ML-r2SCAN predicts that a neutral O vacancy in LuYO3 (space group P63cm) (O-rich) has a formation enthalpy of 6.7 eV. ML-r2SCAN gives V_S⁰ in rhombohedral ordered Mg0.8Cd0.2S (space group R3m, rhombohedral) (S-rich) a formation enthalpy of 3.1 eV. ML-r2SCAN gives V_N⁰ in rhombohedral Na6MgHf2Zr2N8 (space group R-3m, rhombohedral) (N-rich) a formation enthalpy of 3.3 eV. ML-r2SCAN gives V_B⁰ in trigonal RaB2O4 (space group P-3, trigonal) (B-rich) a formation enthalpy of 9.5 eV. ML-r2SCAN gives V_S⁰ in monoclinic Ba2ThSiAu4S8 (space group C2/m, monoclinic) (S-rich) a formation enthalpy of 2.0 eV. ML-r2SCAN predicts that V_Ba⁰ in orthorhombic BaNi3O4 (space group Cmmm, orthorhombic) (Ba-rich) has a formation enthalpy of 5.7 eV. ML-r2SCAN predicts that a neutral Th vacancy in CaThO3 (space group Pnma) (Th-rich) has a formation enthalpy of 15.2 eV. ML-r2SCAN gives V_As⁰ in orthorhombic Mn2CoAs (space group Imm2, orthorhombic) (As-rich) a formation enthalpy of 1.7 eV. ML-r2SCAN gives V_Y⁰ in monoclinic Y3BiTi4O14 (space group C2/c, monoclinic) (Y-rich) a formation enthalpy of 12.6 eV. ML-r2SCAN gives V_Ni⁰ in cubic hafnium nickel stannide (space group F-43m, cubic) (Ni-rich) a formation enthalpy of 2.3 eV. ML-r²SCAN+rVV10 gives a neutral Tl vacancy in Ca2TlPoRuI5 (space group P21) (Tl-rich) a formation enthalpy of 0.9 eV. ML-r2SCAN predicts that V_Ag⁰ in rhombohedral EuAg2Cd2 (space group R3, rhombohedral) (Ag-rich) has a formation enthalpy of 0.7 eV.